Machine-learning estimates, not calculations

At the ML-predicted DFT-HSE06 level, Sn on Hf's site next to interstitial H in monoclinic HfO2 (space group P21/c) (remark: shallow levels aren't counted) shows a (+1/-1) thermodynamic transition level above the valence band edge of 3.9 eV.